Output of a DFT surrogate:

1. ZnRh5Co4 [P4/mmm]: ML-r2SCAN R at λ = 650 nm 64.8 %
2. Zn3Ru4Ta2 [P-3m1]: ML-r2SCAN R at λ = 650 nm 55.8 %
3. Sc4Fe2Ir [R-3m]: ML-r2SCAN R at λ = 650 nm 54.1 %
4. tetraindium triselenide [R-3m]: ML-r2SCAN+rVV10 R at λ = 650 nm 41.8 %